Machine-learning estimates, not calculations

P-6m2 MoP(10-10) on Cmcm HfSi2(010) was studied in ML-predicted r²SCAN+rVV10, where its work per unit area to separate the interface into two free surfaces equals 3.42 J m-2.
the spinel-type ZnGa2O4(001)/Sc(0001) interface was studied in ML-predicted r²SCAN+rVV10 (remark: this method failed a lab check: a work of adhesion's change between two substrates), where its reversible work per unit area to separate the interface into two free surfaces equals 3.22 J m-2.